Machine-learning estimates, not calculations

zinc-blende BAs, +2 state of the Ni interstitial
functional: estimated r2SCAN
migration enthalpy: 1.76 eV

bulk 2H-WSe2, 1NN complex of one Li atom in place of a host W atom with the W vacancy
functional: ML-HSE06
charge-conserving binding energy for Li_W(-1) + v_W(-1) → Li_W–v_W(-2): 1.78 eV

4H-SiC, Li_Si-Pd_C pair
functional: ML-estimated HSE06
remark: shallow levels aren't counted
transition level above valence band (0/-1): 1.61 eV

α-Al2O3, Fe_Al substitution next to a Zr_Al substitution
functional: estimated HSE06
pair binding energy (Fe_Al(-1) + Zr_Al(0) → Fe_Al–Zr_Al(-1)): 0.84 eV